crystal, functional, remark, Young's modulus [GPa]
amorphous B5Fe34W23Zn38, ML-r2SCAN meta-GGA, a learned potential made the glass; the modulus is about 15% above a fully relaxed glass's, 125
amorphous Mo77Ni12Ti11, ML-r2SCAN meta-GGA, a learned potential made the glass; the modulus is about 15% above a fully relaxed glass's, 153
amorphous Al0.98Bi0.02O1.5, ML-r2SCAN+rVV10, a learned potential made the glass, 162
amorphous In53Se25Te22, ML-r2SCAN+rVV10, a learned potential made the glass, 34.2
amorphous Hf0.37Sr0.24Zr0.21Ti0.18O1.76, ML-r2SCAN+rVV10, a learned potential made the glass, 107
amorphous Co23Ni64Zr13, ML-r2SCAN meta-GGA, a learned potential made the glass; the modulus is about 15% above a fully relaxed glass's, 130
amorphous Al4B19Mg77, ML-r2SCAN meta-GGA, a learned potential made the glass; the modulus is about 15% above a fully relaxed glass's, 45.1
amorphous Li0.4Sn0.35In0.25O1.275, ML-r2SCAN+rVV10, a learned potential made the glass, 105
amorphous Hf0.52Bi0.33Zr0.15OxNy (N/(N+O) = 0.34), ML-r2SCAN+rVV10, a learned potential made the glass, 112
amorphous As56Sb7Sn7Te30, ML-r2SCAN+rVV10, a learned potential made the glass, 25.8
amorphous Si72Ti28 oxide, ML-r2SCAN+rVV10, a learned potential made the glass, 63
amorphous Nb55In45 oxide, ML-r2SCAN+rVV10, a learned potential made the glass, 86
amorphous Ca0.5Hf0.27Al0.23O1.385, ML-r2SCAN+rVV10, a learned potential made the glass, 98
amorphous Ag15Sb14Se35Te36, ML-r2SCAN+rVV10, a learned potential made the glass, 25.4
amorphous Al0.57Sr0.18Zr0.13Si0.12O1.535, ML-r2SCAN+rVV10, a learned potential made the glass, 100
amorphous B25Co53Hf22, ML-r2SCAN meta-GGA, a learned potential made the glass; the modulus is about 15% above a fully relaxed glass's, 178
amorphous Ge22S43Se35, ML-r2SCAN+rVV10, a learned potential made the glass, 12.1
amorphous Co50Ni38Ta12, ML-r2SCAN meta-GGA, a learned potential made the glass; the modulus is about 15% above a fully relaxed glass's, 154
amorphous Al0.34Si0.25Mg0.22B0.19O1.515, ML-r2SCAN+rVV10, a learned potential made the glass, 91
amorphous Ag11Sb42Se47, ML-r2SCAN+rVV10, a learned potential made the glass, 24.6
amorphous Al43Zr33Hf24 oxynitride with 17% N, ML-r2SCAN+rVV10, a learned potential made the glass, 152
amorphous Ta0.83Lu0.13Al0.04O2.33, ML-r2SCAN+rVV10, a learned potential made the glass, 93
amorphous Ge42In11Se47, ML-r2SCAN+rVV10, a learned potential made the glass, 35.7
amorphous Hf0.92Al0.08OxNy (N/(N+O) = 0.05), ML-r2SCAN+rVV10, a learned potential made the glass, 155
amorphous La0.79Mg0.21O1.395, ML-r2SCAN+rVV10, a learned potential made the glass, 81
amorphous HfOxNy (N/(N+O) = 0.83), ML-r2SCAN+rVV10, a learned potential made the glass, 175
amorphous Ti58Mg28Fe14 oxide, ML-r2SCAN+rVV10, a learned potential made the glass, 120
amorphous In14Sb22Se25Te39, ML-r2SCAN+rVV10, a learned potential made the glass, 22.5
amorphous H49P51 (1.587 g/cm3), ML-r2SCAN+rVV10, a learned potential made the glass, 24.6
amorphous Al0.58Zr0.35Nb0.07O1.745, ML-r2SCAN+rVV10, a learned potential made the glass, 143
amorphous B16Fe55Ti29, ML-r2SCAN meta-GGA, a learned potential made the glass; the modulus is about 15% above a fully relaxed glass's, 144
amorphous B21Co45Ni34, ML-r2SCAN meta-GGA, a learned potential made the glass; the modulus is about 15% above a fully relaxed glass's, 157